{"formula": "Ag2SiO3(010) (P212121)/AlP(110) (F-43m)", "xc": "ML-r²SCAN+rVV10", "remark": "this method failed a lab check", "work of interfacial separation [J/m^2]": 1.99}
{"formula": "P63/mmc Zr2InN(0001) on F-43m SiC(110)", "xc": "ML-r²SCAN+rVV10", "remark": "this method failed a lab check", "work of interfacial separation [J/m^2]": 4.44}
{"formula": "Fm-3m ThN(111) on I-42d CuAlS2(101)", "xc": "ML-r²SCAN+rVV10", "remark": "this method failed a lab check", "work of interfacial separation [J/m^2]": 2.22}
{"formula": "SrHfO3(010) (Pnma)/CaCd2Sb2(0001) (P-3m1)", "xc": "ML-r²SCAN+rVV10", "remark": "this method failed a lab check", "work of interfacial separation [J/m^2]": 0.88}
{"formula": "MnBi(10-10) (P63/mmc)/LaAlO3(110) (Pm-3m)", "xc": "ML-r²SCAN+rVV10", "remark": "this method failed a lab check", "work of interfacial separation [J/m^2]": 0.64}
{"formula": "Pnma ZrGe(001) on I4/mmm In(001)", "xc": "ML-r²SCAN+rVV10", "remark": "this method failed a lab check", "work of interfacial separation [J/m^2]": 1.56}
{"formula": "I-42d CdSiAs2(110) on I41/amd YSi2(001)", "xc": "ML-r²SCAN+rVV10", "remark": "this method failed a lab check", "work of interfacial separation [J/m^2]": 1.06}
{"formula": "BaTiO3(010) (Amm2)/CaMoO4(101) (I41/a)", "xc": "ML-r²SCAN+rVV10", "remark": "this method failed a lab check", "work of interfacial separation [J/m^2]": 0.99}
{"formula": "PdHg(101) (P4/mmm)/Si2N2O(110) (Cmc21)", "xc": "ML-r²SCAN+rVV10", "remark": "this method failed a lab check", "work of interfacial separation [J/m^2]": 1.36}
{"formula": "MoS2(0001) (P63/mmc)/Ga2AsP(100) (P-4m2) [zincblende (110)]", "xc": "ML-r²SCAN+rVV10", "remark": "this method failed a lab check", "work of interfacial separation [J/m^2]": 0.26}
{"formula": "NdGa2(10-11) (P6/mmm)/K2O(111) (Fm-3m)", "xc": "ML-r²SCAN+rVV10", "remark": "this method failed a lab check", "work of interfacial separation [J/m^2]": 0.45}
{"formula": "F-43m GaP(110) on P63/mmc Ti2InN(10-10)", "xc": "ML-r²SCAN+rVV10", "remark": "this method failed a lab check", "work of interfacial separation [J/m^2]": 1.08}
{"formula": "PbS(100) (Fm-3m)/CdTe(110) (F-43m)", "xc": "ML-r²SCAN+rVV10", "remark": "this method failed a lab check", "work of interfacial separation [J/m^2]": 0.32}
{"formula": "NiTiO3(10-11) (R-3)/As2Te3(201) (C2/m)", "xc": "ML-r²SCAN+rVV10", "remark": "this method failed a lab check", "work of interfacial separation [J/m^2]": 0.38}
{"formula": "Fm-3m SrS(100) on Pnnm RuAs2(010)", "xc": "ML-r²SCAN+rVV10", "remark": "this method failed a lab check", "work of interfacial separation [J/m^2]": 0.44}
{"formula": "Fd-3m MgSc2S4(100) on Fddd TiSi2(010)", "xc": "ML-r²SCAN+rVV10", "remark": "this method failed a lab check", "work of interfacial separation [J/m^2]": 1.39}
{"formula": "FeCo(110) (Pm-3m)/Ca2Nb2O7(110) (Fd-3m)", "xc": "ML-r²SCAN+rVV10", "remark": "this method failed a lab check", "work of interfacial separation [J/m^2]": 0.98}
{"formula": "SiS2(110) (Ibam)/Cr2AlC(0001) (P63/mmc)", "xc": "ML-r²SCAN+rVV10", "remark": "this method failed a lab check", "work of interfacial separation [J/m^2]": 2.15}
{"formula": "NbIr(110) (P4/mmm)/Sc2C(01-11) (P-3m1)", "xc": "ML-r²SCAN+rVV10", "remark": "this method failed a lab check", "work of interfacial separation [J/m^2]": 3.55}
{"formula": "NaI(100) (Fm-3m)/GaAs(110) (F-43m)", "xc": "ML-r²SCAN+rVV10", "remark": "this method failed a lab check", "work of interfacial separation [J/m^2]": 0.21}
{"formula": "Cu(100) (Fm-3m)/ZrTe2(0001) (P-3m1), coincidence cell 2", "xc": "ML-r²SCAN+rVV10", "remark": "this method failed a lab check", "work of interfacial separation [J/m^2]": 1.14}
{"formula": "BaPd(010) (Cmcm)/La2Hf2O7(110) (Fd-3m)", "xc": "ML-r²SCAN+rVV10", "remark": "this method failed a lab check", "work of interfacial separation [J/m^2]": 0.65}
{"formula": "SrF2(110) (Fm-3m)/ZrSe2(110) (Pca21), coincidence cell 2", "xc": "ML-r²SCAN+rVV10", "remark": "this method failed a lab check", "work of interfacial separation [J/m^2]": 0.47}
{"formula": "P42/mnm MgF2(100) on Fm-3m LaSe(100)", "xc": "ML-r²SCAN+rVV10", "remark": "this method failed a lab check", "work of interfacial separation [J/m^2]": 0.74}